Estimated by a model fitted to DFT

formula & space group & case & functional & remark & result \\
\hline
wurtzite GaN & - & complex of one Na atom in place of a host Ga atom and one Ti atom in place of a host Ga atom at nearest-neighbour separation & ML-HSE06 & - & binding energy (positive if they attract) (Fermi level at the valence band's top) 0.35 eV \\
hafnon, HfSiO4 & - & complex of an interstitial Fe atom and Ge on the Hf sublattice at nearest-neighbour separation & ML-predicted HSE06 & - & association energy for Ge_Hf(0) + Fe_i(+2) → Ge_Hf–Fe_i(+2) 1.01 eV \\
crystalline InGaZnO4, with Ga and Zn ordered in rows & - & substitutional Mn on the Zn sublattice next to interstitial O & ML-HSE06 & - & energy lowering upon pairing, Mn_Zn(0) + O_i(-2) → Mn_Zn–O_i(-2) 0.31 eV \\
α-quartz SiO2 & P3221 & substitutional Hf on the Si sublattice next to Sc replacing a Si atom & ML-predicted HSE06 & - & energy gain upon Hf_Si(0) + Sc_Si(0) → Hf_Si–Sc_Si(0) 0.34 eV \\
cubic In2O3 & - & Be_In-W_In complex & ML-predicted HSE06 & - & binding energy, neutral complex from neutral partners 2.91 eV \\
bulk 2H-WS2 & - & Ge in interstitial configuration [+2] & ML-HSE06 & - & migration barrier 1.26 eV \\
CaF2 & Fm-3m & interstitial nitrogen diffusion, fluorite-type, charge +3 & ML-predicted r2SCAN & - & hopping barrier for long-range diffusion 0.9 eV \\
monoclinic Ga2O3 & - & S on the O sublattice in the first coordination shell of a single Ta atom replacing Ga & ML-estimated HSE06 & shallow levels aren't counted & thermodynamic +4/+2 level above the valence band 1.1 eV \\